Approximate values from a learned model for possibly hypothetical materials

[ML-r2SCAN+rVV10] La5Ge2C2 in Pnma, (100) surface: surface energy = 1.0 J/m2
[ML-r2SCAN+rVV10 with HSE06 band edges] RuAl(110) on MgF2(101) (rutile structure): electron barrier = 3.2 eV
[ML-r2SCAN] Gd1 P2 Ru3 in #191: plasma frequency = 4.4 eV
[ML-r2SCAN] Ca9ZrTaN9 in I-4: hole mass = 5 m_e
[ML-r2SCAN with HSE06 band edges] Al1 Rb1 Si1 Te4 in #23, Si-on-Te antisite defect (Si_Te), in the growth that favours it most (remark: further charges may be stable): formation energy with Fermi level in mid gap = 2.3 eV
[ML-r2SCAN] As1 O4 Sb1 Zn1 in #152: mean lattice thermal conductivity with one isotope of each element at 300 K by the Boltzmann equation in r2SCAN = 1.5 W/(m K)
[ML-r2SCAN] B1 Cd4 P1 in #166: formation energy = 0.1 eV/atom
[ML-r2SCAN] Al9 Ca1 Pt2 in #141: formation energy = -0.5 eV/atom
[ML-r2SCAN+rVV10] Bi1 Li1 O1 Sn2 in #123, (101) surface plane: surface energy = 0.4 J/m2
[ML-HSE06] Cl1 Cs3 O5 in #63: electronic permittivity = 2.4
[ML-HSE06] Br1 K3 Mo2 O7 in #194: electronic permittivity = 2.7
[ML-r2SCAN] K5La4Si4O16F in I-4, at 300 K: isotopically pure lattice thermal conductivity = 1.9 W/(m K)